Estimated by a model fitted to DFT

* PdCu3 (111) with an Ag (100) overlayer: ML-r2SCAN+rVV10 work per unit area to separate the interface into two free surfaces 2.62 J m⁻²
* P4/nmm CuMnAs(001) on R-3m SrSn2As2(0001): ML-r2SCAN+rVV10 work per unit area to separate the interface into two free surfaces 1.4 J m⁻²
* NiSb (10-10) with an YH2 (111) overlayer: ML-r2SCAN+rVV10 work per unit area to separate the interface into two free surfaces 1.34 J m⁻²
* Ba2ZnN2 (001) with a LaRh (010) overlayer: ML-r2SCAN+rVV10 (remark: this method failed a lab check: work of separation) work per unit area to separate the interface into two free surfaces 1.87 J m⁻²
* Sm2O2S (01-11) with a NbGa3 (101) overlayer: ML-r2SCAN+rVV10 (remark: this method failed a lab check: work of separation) work per unit area to separate the interface into two free surfaces 1.24 J m⁻²
* TiSi (001) with a Ti3Se4 (10-10) overlayer: ML-r2SCAN+rVV10 work per unit area to separate the interface into two free surfaces 1.69 J m⁻²
* LaOBr (001) covered by Au (111): ML-r2SCAN+rVV10 (remark: this method failed a lab check: a work of adhesion's change between two substrates) reversible work per unit area to separate the interface into two free surfaces 0.38 J m⁻²
* ZnPtF6 (01-12) with a CoSi2 (110) overlayer: ML-r2SCAN+rVV10 (remark: this method failed a lab check: work of separation) work per unit area to separate the interface into two free surfaces 1.47 J m⁻²
* hexagonal NbN (10-12) with an YSi (010) overlayer: ML-r2SCAN+rVV10 work per unit area to separate the interface into two free surfaces 2.81 J m⁻²
* Ba3TiS5 (001) with a SnSe (010) [Cmcm] overlayer: ML-r2SCAN+rVV10 work per unit area to separate the interface into two free surfaces 0.59 J m⁻²
* Pnma Co2Si(100) on I41/amd MoB(001): ML-r2SCAN+rVV10 work per unit area to separate the interface into two free surfaces 5.24 J m⁻²
* Si (110) with a LaMg (100) overlayer: ML-r2SCAN+rVV10 (remark: this method failed a lab check: work of separation) work per unit area to separate the interface into two free surfaces 2.72 J m⁻²
* Fm-3m Ag(110) on P63/mcm Hf5Al3N(10-11): ML-r2SCAN+rVV10 work per unit area to separate the interface into two free surfaces 2.72 J m⁻²
* NiS (11-20) with a LaSe (100) overlayer: ML-r2SCAN+rVV10 work per unit area to separate the interface into two free surfaces 1.97 J m⁻²
* P4/mmm MnAl(001) on P3121 IrGe4(10-11): ML-r2SCAN+rVV10 work per unit area to separate the interface into two free surfaces 2.78 J m⁻²
* Ta-ended ε-TaN-structured TaN (0001) covered by CoAl (110): ML-r2SCAN+rVV10 (remark: this method has passed no lab check, and failed one on pairs that react) reversible work per unit area to separate the interface into two free surfaces 5.27 J m⁻²
* Sr (10-11) with a PdCoO2 (01-12) overlayer: ML-r2SCAN+rVV10 work per unit area to separate the interface into two free surfaces 2.3 J m⁻²
* BaI2 (001) with a TaSi2 (10-11) overlayer: ML-r2SCAN+rVV10 (remark: this method failed a lab check: work of separation) work per unit area to separate the interface into two free surfaces 0.51 J m⁻²
* I41/a SrMoO4(001) on P2/c NiWO4(120): ML-r2SCAN+rVV10 work per unit area to separate the interface into two free surfaces 0.82 J m⁻²
* RuSi (110) with an OsSi (110) overlayer: ML-r2SCAN+rVV10 work per unit area to separate the interface into two free surfaces 5.62 J m⁻²
* YPd3 (100) with a Ni2Si (100) overlayer: ML-r2SCAN+rVV10 work per unit area to separate the interface into two free surfaces 3.7 J m⁻²
* CuAlTe2 (001) with a NbC (100) overlayer: ML-r2SCAN+rVV10 (remark: this method failed a lab check: work of separation) work per unit area to separate the interface into two free surfaces 0.55 J m⁻²
* GaPO4 (0001) with an As2O5 (110) overlayer: ML-r2SCAN+rVV10 work per unit area to separate the interface into two free surfaces 1.38 J m⁻²
* P6/mmm AlB2(0001) on Pn-3m Cu2O(111): ML-r2SCAN+rVV10 (remark: this method failed a lab check: work of separation) work per unit area to separate the interface into two free surfaces 2.68 J m⁻²
* Fm-3m Cu(100) on Fd-3m Ge(110): ML-r2SCAN+rVV10 (remark: this method failed a lab check: work of separation) work per unit area to separate the interface into two free surfaces 2.35 J m⁻²
* NdB6 (111) with a TaN (11-20) [P-6m2] overlayer: ML-r2SCAN+rVV10 work per unit area to separate the interface into two free surfaces 3.09 J m⁻²
* CoAl(110) on Ti-ended Ti2SC(0001) (211 MAX structure): ML-r2SCAN+rVV10 (remark: this method has passed no lab check, and failed one on pairs that react) reversible work per unit area to separate the interface into two free surfaces 4.56 J m⁻²
* AgSbF6 (100) with a Pt2Ge (10-10) overlayer: ML-r2SCAN+rVV10 (remark: this method failed a lab check: work of separation) work per unit area to separate the interface into two free surfaces 0.95 J m⁻²
* P63mc GaN(10-10) on Cmc21 Al4CO4(110): ML-r2SCAN+rVV10 work per unit area to separate the interface into two free surfaces 1.49 J m⁻²
* P213 PtAl(110) on Aea2 Si2CN4(100): ML-r2SCAN+rVV10 (remark: this method failed a lab check: work of separation) work per unit area to separate the interface into two free surfaces 1.67 J m⁻²
* ThO2 (110) covered by Pb (111): ML-r2SCAN+rVV10 (remark: this method failed a lab check: a work of adhesion's change between two substrates) reversible work per unit area to separate the interface into two free surfaces 0.58 J m⁻²
* Hf5Ge3 (0001) with a V2AlC (0001) overlayer: ML-r2SCAN+rVV10 work per unit area to separate the interface into two free surfaces 4.16 J m⁻²